Neural-network predictions for materials that may not exist (not calculations)

When K4Ca3H10 (space group I4/mmm) is calculated with ML-HSE06, the predicted energy gap including spin-orbit interaction is 4.37 eV.
We ran ML-HSE06 on LiMoO3F (space group P21/m) and found that its predicted energy gap including spin-orbit interaction is 4.61 eV.